Estimated by a model fitted to DFT

rhombohedral RbNdSe2(10-14) covered by cubic SnF3(110) by ML-r²SCAN+rVV10 => work of separation 0.57 J/m²
CrB-type TaB(111) covered by hexagonal HfB2(0001) by ML-r²SCAN+rVV10 => work of separation 5.7 J/m²
Ta(110)/HfSi2(111) interface by ML-r²SCAN+rVV10 (remark: this method has passed no lab check, and failed one on pairs that react) => work of separation 4.17 J/m²
WC-type ZrTe(11-20) covered by hexagonal Ti5Si3(0001) by ML-r²SCAN+rVV10 => work of separation 2.64 J/m²